Estimates from a network trained on simulations

Within ML-r2SCAN with HSE06 band edges, a Cl substitutional on O in BaAl₂P₄O₁₄ (P-1, triclinic) (remark: further charges may be stable) is found to have a donor level (+/0) above E_v of 4.6 eV.

Within ML-DFT-HSE06, a Cl substitutional on S in PtS₂ (P-3m1, trigonal) (remark: further charges may be stable) is found to have a donor level (+/0) above E_v of 0.8 eV.

Within ML-DFT-HSE06, interstitial Sr in Sr2SnO4 (I4/mmm) (remark: further charges may be stable) is found to have a donor level (+/0) above E_v of 4.6 eV.

A Li self-interstitial in LiTmSe₂ (P2₁2₁2₁, orthorhombic) was studied in ML-r2SCAN with HSE06 band edges (remark: further charges may be stable; 4f levels left out), where its donor level (+/0) above E_v equals 2.5 eV.

Within ML-DFT-HSE06, a Br substitutional on O in MgP₂O₆ (C2/m, monoclinic) (remark: further charges may be stable) is found to have a donor level (+/0) above E_v of 4.7 eV.

Within ML-r2SCAN with HSE06 band edges, interstitial H in K2Ni2Mo3O12 (P21/c) (remark: further charges may be stable) is found to have a donor level (+/0) above E_v of 3.3 eV.

An O substitutional on Sb in Sr₃Ba₃Sb₂N₂ (P6₃/mmc, hexagonal) was studied in ML-r2SCAN+rVV10 with HSE06 band edges (remark: further charges may be stable), where its donor level (+/0) above E_v equals 0.8 eV.

Mn vacancy in MnGeAsP (I212121) was studied in ML-r2SCAN with HSE06 band edges (remark: further charges may be stable), where its donor level (+/0) above E_v equals 0.3 eV.

A Mo substitutional on Nb in NbAc₂NaO₆ (P2₁/c, monoclinic) was studied in ML-r2SCAN with HSE06 band edges (remark: further charges may be stable), where its donor level (+/0) above E_v equals 3.5 eV.

Within ML-r2SCAN with HSE06 band edges, Zr on Bi's site in Bi2O3 (P-421c) (remark: further charges may be stable) is found to have a donor level (+/0) above E_v of 2.7 eV.

An Al antisite on the Mn site in Al₂MnTe₄ (I-4, tetragonal) was studied in ML-DFT-HSE06 (remark: further charges may be stable), where its donor level (+/0) above E_v equals 2.1 eV.

A Sc vacancy in Rh₂TaScSb₂ (Pmn2₁, orthorhombic) was studied in ML-r2SCAN with HSE06 band edges (remark: further charges may be stable), where its donor level (+/0) above E_v equals 0.2 eV.